Predictions of a model fitted to DFT for possibly hypothetical materials (not calculations)

With ML-r2SCAN meta-GGA, we obtain for the (001) surface of SrY3Si4 [Pmmn] an adsorption energy of N by r2SCAN of -1.00 eV.
Calculations on a NbPt$_2$ contact to InGaAs$_2$(001) with ML-r2SCAN meta-GGA yield an interface energy of 1.07 J/m².
With an ML model of a dielectric-dependent hybrid with spin–orbit coupling, we obtain for the BiScO$_3$/KTa$_{0.5}$Nb$_{0.5}$O$_3$ heterojunction, coherently strained to (001)-oriented K$_{0.5}$Ag$_{0.5}$TaO$_3$ (remark: this method failed a lab check) an electron barrier from the first layer into the second of -1.02 eV.
Calculations on the trigonal La$_2$O$_3$(0001)/BaGeF$_6$(11$\bar{2}$0) heterojunction with ML-r2SCAN+rVV10 with HSE06 band edges yield a valence offset (film less substrate) of 4.18 eV.
Calculations on a H$_\text{i}$ center in LaBiCu$_2$O$_2$Se$_2$ [P4mm] with ML-HSE06 hybrid DFT (remark: further charges may be stable) yield a transition level above valence band (+1/0) of 1.01 eV.
With ML-r2SCAN meta-GGA, we obtain for Ag2U3Se7 [P1] a mean electron mass of 6.8 m_e.
With ML-r2SCAN+rVV10 with HSE06 band edges, we obtain for the BeO(10$\bar{1}$0)/CuInO$_2$(01$\bar{1}$2) heterojunction, fit 2 a valence offset (film less substrate) of -2.83 eV.
With ML-r2SCAN meta-GGA, we obtain for Ta-Bi-Zr-O glass (cation ratio Ta:Bi:Zr = 47:40:13) (remark: a learned potential made the glass) a static dielectric constant of 24.5.
With ML-r2SCAN meta-GGA, we obtain for a (023)-oriented surface of yttrium(III) fluoride (YF$_3$) [Cmcm] (from the bulk band edges) an ionization energy of 9.70 eV.
With ML-r2SCAN with HSE06 band edges, we obtain for a B$_\text{Si}$ center in ruthenium monosilicide (RuSi) [P2$_1$3] (remark: further charges may be stable) a transition level above valence band (0/-1) of 0.00 eV.
With ML-r2SCAN+rVV10 with HSE06 band edges, we obtain for a Se$_\text{As}$ center in Al$_2$AsP [R3m] (under the most favorable growth conditions for the defect) (remark: further charges may be stable) a formation energy with Fermi level in mid gap of -0.11 eV.
Calculations on the Mo(Sc) alloy at 600 K with ML-r2SCAN meta-GGA yield a free energy of segregation to grain boundaries of -0.52 eV.
With ML-HSE06 hybrid DFT, we obtain for Sr$_4$ZrTi$_3$O$_{12}$ [I4mm] an electronic permittivity of 4.72.
Calculations on SiGe$_7$Te$_8$Se$_8$ [Amm2] with ML-HSE06 hybrid DFT yield an estimated band gap of 0.97 eV.
Calculations on I4/mcm CuAl2(110) on P63/mmc Zn(0001) with ML-r2SCAN+rVV10 (remark: this method failed a lab check) yield a work of separation of 1.59 J/m².
With ML-r2SCAN+rVV10, we obtain for the Ag(110)/single-layer SnS$_2$ junction a unrelaxed work of separation of 0.93 J/m².
With ML-r2SCAN meta-GGA, we obtain for KUO3I [P21/m] (remark: without LO-TO splitting) a top optical phonon of 797 cm-1.
With ML-r2SCAN meta-GGA, we obtain for BaPtNbBi5 [P63/mmc] a bulk modulus of 55 GPa.
With ML-r2SCAN meta-GGA, we obtain for the (20$\bar{2}$1) SrCo$_3$Ga$_2$ surface [P6/mmm] a work function of 3.45 eV.
With ML-r2SCAN+rVV10, we obtain for the Rh(100)/single-layer MoSSe (Se side down) junction a unrelaxed work of separation of 1.57 J/m².
With ML-r2SCAN meta-GGA, we obtain for RuTa on amorphous SiO2 (remark: a learned potential made the glass; this method failed a lab check) an effective work function of 4.14 eV.
With ML-r2SCAN meta-GGA, we obtain for germanium-selenium-sulfur glass (51 at.% Ge, 42 at.% Se and 7 at.% S) (remark: a learned potential made the glass) a static dielectric constant of 20.4.
Calculations on a P$_\text{Si}$ center in dibarium magnesium disilicate (Ba$_2$MgSi$_2$O$_7$) [C2/c] with ML-HSE06 hybrid DFT (remark: further charges may be stable) yield a transition level above valence band (0/-1) of 5.39 eV.
Calculations on Ta-Sn-La-O glass (cation ratio Ta:Sn:La = 45:38:17) with ML-r2SCAN+rVV10 (remark: a learned potential made the glass) yield a Young's modulus of 102 GPa.
With ML-r2SCAN on a learned potential's paths, we obtain for Si vacancy hopping in DyTiSi [P4/nmm] (path: the easiest) a migration barrier of 1.88 eV.
Calculations on MoBe$_4$Cd$_3$Sn$_8$P$_{16}$ [I$\bar{4}$] with ML-r2SCAN meta-GGA yield a bulk modulus of 71 GPa.
With ML-r2SCAN meta-GGA, we obtain for AgLi$_3$SiO$_4$ [I4$_1$/a] a hole mass of 5.7 m_e.
With ML-r2SCAN meta-GGA, we obtain for CaLaO$_2$Cl [Cmcm] a shear modulus of 24.3 GPa.
Calculations on the CuZn(110)/single-layer BiOBr junction with ML-r2SCAN+rVV10 with HSE06 band edges (remark: this method failed a lab check) yield an electron barrier of -0.25 eV.
With an ML model of the study of adsorption in HSE06+D4 (starting from r2SCAN+rVV10's structures), we obtain for the (001) surface of Al4C2SeS [Pc] an adsorption energy of O by HSE06+D4 of -0.09 eV.
With ML-r2SCAN+rVV10 with HSE06 band edges, we obtain for Zn-site vanadium in MgZn$_2$Te$_3$ [Cc] (under the most favorable growth conditions for the defect) (remark: further charges may be stable) a formation energy with Fermi level in mid gap of 1.26 eV.
With ML-r2SCAN+rVV10 with HSE06 band edges, we obtain for Fm-3m YN(100) on I-4 Cu2ZnSnS4(001), fit 2 a valence offset (film less substrate) of -0.12 eV.